Properties predicted by machine learning for real and hypothetical materials:

Calculations on TiAl(101) on CaWO4(001) (scheelite structure) with ML-r2SCAN+rVV10 with HSE06 band edges yield an n-SBH of 0.98 eV. With ML-r2SCAN, we obtain for Ti2Cr3Ga3Ge16 (P-4m2) a bulk modulus B0 of 93 GPa. Calculations on In(101) [I4/mmm] on Si3N4(10-10) [P31c] with ML-r2SCAN+rVV10 (remark: this method failed a lab check) yield an interface separation energy of 1.65 J m-2. Calculations on Sc5B6 (Cmmm) with ML-r2SCAN, quasi-harmonic to first order yield a r2SCAN-calculated average linear thermal expansivity at T = 300 K of 7.7 ppm/K.